Surrogate-model predictions

[ML-estimated HSE06] monoclinic HfO2 [P21/c], nearest-neighbor pair of a F_i interstitial and rhenium replacing a hafnium atom (remark: shallow levels aren't counted): thermodynamic -2/-3 level above the valence band = 5.28 eV